Estimated by a model fitted to DFT

At the ML-predicted r²SCAN+rVV10 level, PtS2(0001) covered by InSb(111)A shows a work of separation of 0.39 J/m².

At the ML-predicted r²SCAN+rVV10 level, AlAs(111)B covered by Ni3Sn4(20-1) (remark: this method failed a lab check: work of separation) shows a work of separation of 1.55 J/m².

At the ML-predicted r²SCAN+rVV10 level, Ru2B3(10-12) covered by TaNi2(001) shows a work of separation of 4.55 J/m².

According to ML-predicted r²SCAN+rVV10, LaRh(010) covered by MoP(10-11) has a work of separation of 2.53 J/m².

According to ML-predicted r²SCAN+rVV10, SrBi2O4(100) covered by In(110) (remark: this method failed a lab check: work of separation) has a work of separation of 0.33 J/m².

According to ML-predicted r²SCAN+rVV10, Pt2Ge3(201) covered by ZrC(100) has a work of separation of 2.32 J/m².

At the ML-predicted r²SCAN+rVV10 level, LaNi2(110) covered by Zr2Se(100) shows a work of separation of 2.16 J/m².

At the ML-predicted r²SCAN+rVV10 level, Co2MnAl(100) covered by Ti2AlC(0001) shows a work of separation of 4.64 J/m².

At the ML-predicted r²SCAN+rVV10 level, SrZnF4(112) covered by AlAs(111)A shows a work of separation of 1.24 J/m².

According to ML-predicted r²SCAN+rVV10, Cs2HgO2(110) covered by WP2(021) (remark: this method failed a lab check: work of separation) has a work of separation of 0.49 J/m².

At the ML-predicted r²SCAN+rVV10 level, ZnSnAs2(110) covered by Na(110) (remark: this method failed a lab check: work of separation) shows a work of separation of 1.31 J/m².

According to ML-predicted r²SCAN+rVV10, Li2AgSb(110) covered by CuAu3(110) (remark: this method failed a lab check: work of separation) has a work of separation of 1.78 J/m².

At the ML-predicted r²SCAN+rVV10 level, P6222 NbSi2(10-10) on Fm-3m VN(100) shows a work of separation of 2.2 J/m².

According to ML-predicted r²SCAN+rVV10, TlInTe2(211) covered by SrS(100) has a work of separation of 0.46 J/m².

According to ML-predicted r²SCAN+rVV10, K2MgH4(001) covered by Fe(100) (remark: this method failed a lab check: work of separation) has a work of separation of 0.33 J/m².

At the ML-predicted r²SCAN+rVV10 level, Cu3Au(110) covered by MoP(10-11) shows a work of separation of 3.06 J/m².

At the ML-predicted r²SCAN+rVV10 level, C2/m TaSb2(20-1) on P63/mmc AuSn(0001) shows a work of separation of 1.69 J/m².

At the ML-predicted r²SCAN+rVV10 level, cubic GaN(110) covered by TiW(110) [bcc (110)] (remark: this method failed a lab check: work of separation) shows a work of separation of 3.9 J/m².

At the ML-predicted r²SCAN+rVV10 level, Cmc21 BaZnF4(010) on P21/m ZrS3(001) shows a work of separation of 0.23 J/m².

At the ML-predicted r²SCAN+rVV10 level, Pd7Se2(001) covered by RuO2(101) shows a work of separation of 1.53 J/m².

At the ML-predicted r²SCAN+rVV10 level, P63/mmc Cr2AlC(0001) on P63/mmc Ti(10-11) shows a work of separation of 5.13 J/m².

According to ML-predicted r²SCAN+rVV10, Fm-3m Co2FeAl(111) on Pnma PdGe(011) has a work of separation of 3.2 J/m².

At the ML-predicted r²SCAN+rVV10 level, BeSiN2(010) covered by Mo5Si3(110) (remark: this method failed a lab check: work of separation) shows a work of separation of 2.78 J/m².

According to ML-predicted r²SCAN+rVV10, Zr5Si3(10-10) covered by ZrW2(110) has a work of separation of 5.64 J/m².